hexagonal cadmium(II) sulfide (No. 186), Gd substituting for Cd (Gd_Cd) | ML-r²SCAN+rVV10 with HSE06 band edges (remark: further charges may be stable; 4f levels left out) | E(0/+) - E_VBM 2.2 eV
trigonal mercury(II) selenide (No. 154), Sn substituting for Hg (Sn_Hg) | ML-r²SCAN+rVV10 with HSE06 band edges (remark: further charges may be stable) | E(0/+) - E_VBM 0.9 eV